These calculated values have been blurred a little, so none is exact.

We report the approximate r2SCAN maximum saddle-point energy of jumps in which the solute moves for Al migration by the vacancy mechanism in Ru (P63/mmc, hcp, on Ru's site, paired with a vacancy of Ru) as 0.49 eV.
At the approximate HSE06 level, the maximum saddle-point energy of jumps in which the solute moves for migration of the In(Zn)–v(Zn) pair in ZnTe (F4̄3m, no. 216, zinc-blende, q = -1) is about 1.38 eV.
Question: For migration of the O(C)–v(C) pair in SiC (P6₃mc, no. 186, 4H, q = 0), what is the maximum saddle-point energy of jumps in which the solute moves in approximate r2SCAN? Answer: 2.38 eV.
Estimated maximum saddle-point energy of jumps in which the solute moves for migration of the Ge(Zr)–v(Zr) pair in ZrO₂ (P2₁/c, no. 14, monoclinic, q = -4) (approximate HSE06): about 2.20 eV.
The approximate HSE06 functional places the maximum saddle-point energy of jumps in which the solute moves for migration of the Fe(B)–v(B) pair in BN (F4̄3m, no. 216, zinc-blende, q = -3, unpaired electrons: 1) at 1.5 eV.
The entry for migration of the F(O)–v(O) pair in GeO₂ (P4₂/mnm, no. 136, rutile, q = +1) records the approximate HSE06 maximum saddle-point energy of jumps in which the solute moves as 3.8 eV.
When migration of the Mg(Y)–v(Y) pair in Y₂O₃ (Ia3̄, no. 206, bixbyite, q = -4) (remark: The guest and the vacancy have formal charges of one sign, so they may repel, and be kept together only by the definition) is treated with approximate r2SCAN, the maximum saddle-point energy of jumps in which the solute moves is 1.50 eV.
In the case of Pt migration by the vacancy mechanism in NiSi (Pnma, orthorhombic, on Ni's site, paired with a vacancy of Ni), the maximum saddle-point energy of jumps in which the solute moves from approximate r2SCAN is about 2.8 eV.
For migration of the Re(Cu)–v(Cu) pair in Cu (Fm3̄m, no. 225, fcc) (remark: The lowest form has the vacancy as far from the guest as the definition allows, so they may repel, and be kept together only by the definition), approximate r2SCAN gives the maximum saddle-point energy of jumps in which the solute moves as 1.76 eV.
In approximate HSE06, the maximum saddle-point energy of jumps in which the solute moves associated with migration of the Al(Mg)–v(Mg) pair in MgO (Fm3̄m, no. 225, rock-salt, q = -1) is 2.07 eV.
The value we adopt for the approximate r2SCAN maximum saddle-point energy of jumps in which the solute moves of Cl migration by the vacancy mechanism in TiO2 (P42/mnm, rutile, on O's site, paired with a vacancy of O, charge +3) is 0.63 eV.
The maximum saddle-point energy of jumps in which the solute moves for vacancy-mediated vanadium diffusion on the Ir sublattice in Ir (Fm3̄m, no. 225, fcc), according to approximate r2SCAN, is 1.83 eV.
The table lists the approximate r2SCAN maximum saddle-point energy of jumps in which the solute moves for migration of the Te(Si)–v(Si) pair in Si (Fd3̄m, no. 227, diamond-cubic, q = 0, unpaired electrons: 2) (remark: If the spin changes on the way, to 0 unpaired electrons, the barrier in r2SCAN could be as low as 1.95 eV; If the spin changes on the way, to 0 unpaired electrons, the barrier in HSE06 could be as low as 1.97 eV) as about 0.54 eV.
Note that the approximate HSE06 maximum saddle-point energy of jumps in which the solute moves for migration of the Zr(Ti)–v(Ti) pair in TiO₂ (I4₁/amd, no. 141, anatase, q = -4) (remark: The r2SCAN search in 96 sites also met a path whose top is at only about 2.0 eV) is 3.1 eV.
The short answer is that the approximate r2SCAN maximum saddle-point energy of jumps in which the solute moves for migration of the Ga(Zr)–v(Zr) pair in ZrO₂ (P2₁/c, no. 14, monoclinic, q = -5) (remark: The guest and the vacancy have formal charges of one sign, so they may repel, and be kept together only by the definition) is 1.18 eV.
